None of the values below was calculated or measured; each is a machine-learned estimate of what the named method would yield. Some random noise has been added.

When SiGe, ordered as zinc blende (the real alloy is random) with one Au atom in place of a host Ge atom sitting right next to the W-on-Ge substitution is treated with estimated HSE06, the binding energy (neutral pair relative to its separate neutral parts, positive if bound) is 0.4 eV.
Result for a layer of Ir(111) on a substrate of Pt-ended PtCoO2(0001) (delafossite structure) with S impurities at 6.3e14 cm⁻² sandwiched between them (remark: not checked against measurements), estimated r2SCAN level, relaxed separation work (lower of the values for leaving the impurity on the film or on the substrate): 1.7 J/m2.
For the Pt3Si (cementite type)/Ge(111) interface with Be occupying one Ge site (remark: an idealized interface), the segregation energy per dopant atom expected from estimated r2SCAN is -0.5 eV.
Estimated best-site segregation energy (interface minus semiconductor interior) for Sb at a site normally held by Si at the plane of contact between Ag3Sn (relaxed from COD 9011118) and Si(001) (remark: an idealized interface) (estimated r2SCAN): -1.1 eV.
Question: For bixbyite Y2O3 containing interstitial O and one Nb atom in an interstitial position as nearest neighbours (remark: all defects neutral), what is the defect-pair binding energy in estimated HSE06? Answer: 5.71 eV.
As for the first-neighbour pair formed by Co at an interstitial site and substitutional Bi in Si (Fd-3m), the pairing energy (isolated neutral defects minus neutral pair, positive if bound) with estimated HSE06 comes out at 0.2 eV.
Modelling an extra Fe atom between lattice sites next to an interstitial Ru atom in zinc-blende ZnS with estimated HSE06, one finds that the binding energy (separated minus paired, all defects neutral) is about 1.62 eV.
For Re(0001) on HfO2(101) (tetragonal zirconia structure) with 11.1 O atoms per square nanometre between them (remark: this method failed a lab check: a work of adhesion's change between two substrates), the estimated r2SCAN+rVV10 interfacial work of separation (both surfaces relaxed, impurity retained by the one that binds it more strongly) is 1.0 J/m2.
